Crystal; Symmetry; Functional; Daylight transmittance of a 10 nm film [%]
Ta-V-Ru compound Ta₂VRu₃; Fmm2, #42; ML-r2SCAN meta-GGA; 12
Hg6 Mg2 Ru1 Sb2 Yb2; Imm2, #44; ML-r2SCAN meta-GGA; 18
La-Sc-Pt compound LaScPt; P4/nmm, #129; ML-r2SCAN meta-GGA; 31
Ca2 Cu4 Ge3 Sb1; P4̄m2, #115; ML-r2SCAN meta-GGA; 48
Pd6 Se1 Te1; Amm2, #38; ML-r2SCAN meta-GGA; 27
Ra3Zn2Sb4; C2/m; ML-r2SCAN+rVV10; 31
Nb2 Pt1 S4 Se1; Cmcm, #63; ML-r2SCAN+rVV10; 39
As1 Pd8 Si2; C2/m, #12; ML-r2SCAN meta-GGA; 27
Hf-Pd-Zn compound Hf₂Pd₃Zn; P3̄m1, #164; ML-r2SCAN meta-GGA; 47
As1 O2 Si1 Y4; P2/m, #10; ML-r2SCAN meta-GGA; 47
Y-Hf-Ti-Pt compound YHfTiPt₂; I4̄m2, #119; ML-r2SCAN meta-GGA; 30
Sc3NiGa2AlSn2; P2/c; ML-r2SCAN meta-GGA; 22
Y-Co-Al compound YCo₂Al₅; I4/mmm, #139; ML-r2SCAN meta-GGA; 28
Ni-Pt-Sn compound Ni₈PtSn₂; Immm, #71; ML-r2SCAN meta-GGA; 26
CuTc6Al; P-6m2; ML-r2SCAN meta-GGA; 11
ZrNbAl; I41md; ML-r2SCAN meta-GGA; 20
Pd-Ag-Zn compound Pd₂AgZn₆; P6/mmm, #191; ML-r2SCAN meta-GGA; 36
Ca-Al-Pt-Ga compound CaAl₄PtGa₂; R3, #146; ML-r2SCAN meta-GGA; 20
NiTh2Te6; Pm; ML-r2SCAN meta-GGA; 43
NbRh₅Ge (niobium rhodium germanide); P4/mmm, #123; ML-r2SCAN meta-GGA; 14
Sc-Ni-In compound ScNi₂In₄; R3̄m, #166; ML-r2SCAN meta-GGA; 28
Sr2Ga5Si4; Fmmm; ML-r2SCAN meta-GGA; 18
Ti₈Nb₈Sn₇Sb (titanium niobium tin antimonide); R3̄, #148; ML-r2SCAN meta-GGA; 22
Ta-Mo-Pt compound Ta₅Mo₄Pt; P4/mmm, #123; ML-r2SCAN meta-GGA; 19
Sc₂Ti₂N₃ (scandium titanium nitride); I4/mmm, #139; ML-r2SCAN meta-GGA; 42
Sc-Cu-Os compound ScCuOs₃; I4/mmm, #139; ML-r2SCAN meta-GGA; 13
Ca-La-Mg compound CaLa₂Mg₃; P4/mmm, #123; ML-r2SCAN meta-GGA; 31
Zr₉Sc₃BiB (zirconium scandium bismuth boride); R3̄m, #166; ML-r2SCAN meta-GGA; 23
MgIn2Sn; P4mm; ML-r2SCAN meta-GGA; 13
Ba-Ir-Zn-Ga compound BaIrZn₂Ga₄; R3̄m, #166; ML-r2SCAN meta-GGA; 29
Ag-Co compound AgCo₃; R3̄m, #166; ML-r2SCAN meta-GGA; 25
Ca12Zn32Ni3Pd; P3; ML-r2SCAN meta-GGA; 26